Source of all values: a machine-learned model estimating the named method's output, not calculations or measurements. Some random noise has been added.

The predicted work of adhesion (energy per area to part the interface into relaxed surfaces, leaving the impurity where the energy is lower) for In(101)/NbSi2(0001) with F impurities at 1.0e15 cm⁻² between film and substrate (remark: this method has passed no lab check, and failed one on pairs that react), using ML-r2SCAN+rVV10, is 0.91 J m⁻².
Evaluating the impurity-modified work of separation for Bi(0001) deposited over H at 2.1 atoms per nm² on NiSi(210) (remark: not checked against measurements) with ML-DFT-r2SCAN gives 0.60 J m⁻².
The ML-r2SCAN+rVV10 result for the interfacial work of separation (both surfaces relaxed, impurity retained by the one that binds it more strongly) of the Sn(100)/Mo-ended SrMoO3(001) interface after the addition of 12.7 atoms of F per square nanometre (remark: this method has passed no lab check, and failed one on pairs that react) is 1.4 J m⁻².
For the film-substrate work of separation (including relaxation, with the impurity remaining on the surface where it is more stable) for Ag(111) on W-ended WC(0001) with a sheet density of 9.8e14 O atoms per cm² trapped beneath the film (remark: this method has passed no lab check, and failed one on pairs that react), the ML-r2SCAN+rVV10 value is about 0.9 J m⁻².
With the ML-DFT-r2SCAN functional, the relaxed work of separation for W(110) in contact with La2SiO5(-101) across an interface containing Ti at an areal density of 4.1 nm^-2 (remark: not checked against measurements) works out to about 1.3 J m⁻².
Turning to an overlayer of NiAl(110) on Ti5Si3(10-10) with S at a dose of 1.3e15 cm^-2 at the buried interface (remark: this method has passed no lab check, and failed one on pairs that react), the ML-r2SCAN+rVV10 separation energy per unit area (after relaxation, impurity kept on the side that minimizes the energy) amounts to 2.5 J m⁻².
For a system consisting of an interface holding an amount of S equivalent to 1.40 ML between Tl(0001) and Si2N2O(110) (remark: this method failed its lab check), the ML-r2SCAN+rVV10 relaxed work of separation (impurity left on the energetically preferred surface) is 0.85 J m⁻².
Here the relaxed work of separation (cost per unit area of detaching the film, with the impurity on the more favourable face) for an overlayer of Ba(110) on Ta2Si(112) with S impurities at 9.5e14 cm⁻² at the buried interface (remark: not checked against measurements) is given by ML-DFT-r2SCAN as 1.0 J m⁻².
In ML-DFT-r2SCAN, the relaxed work of separation (cost per unit area of detaching the film, with the impurity on the more favourable face) associated with a film of Ga(010) on ThO2(110) with N at 1.25 monolayer coverage at the interface (remark: not checked against measurements) is 0.5 J m⁻².
For a system consisting of an overlayer of Ag(111) on HfSi(111) with C at a coverage of 1/2 ML at the buried interface (remark: this method has passed no lab check, and failed one on pairs that react), the ML-r2SCAN+rVV10 interfacial work of separation is 1.71 J m⁻².
For the relaxed work of adhesion for Ir(111) in contact with CaWO4(001) across an interface containing a sheet density of 6.1e14 Mg atoms per cm² (remark: this method failed a lab check: a work of adhesion's change between two substrates), the ML-r2SCAN+rVV10 value is 1.1 J m⁻².
Checked the ML-r2SCAN+rVV10 work of separation (relaxed separated slabs minus the joined interface, per unit area, with the impurity on its preferred side) for the interface between Ru(0001) and Hf-ended HfB2(0001) containing 5.0 atoms of O per square nanometre (remark: this method has passed no lab check, and failed one on pairs that react) and got 2.93 J m⁻².
In ML-r2SCAN+rVV10, the relaxed film-substrate work of separation associated with a film of Be(0001) on MoB2(10-14) with 0.56 ML of S at the interface (remark: this method has passed no lab check, and failed one on pairs that react) is 1.9 J m⁻².
The ML-DFT-r2SCAN data give the relaxed adhesion energy (work per area to split the interface, minimized over which surface keeps the impurity) for the Cr(110)/Ta2C(0001) interface with 7.6e14 atoms/cm² of H (remark: not checked against measurements) as 4.6 J m⁻².
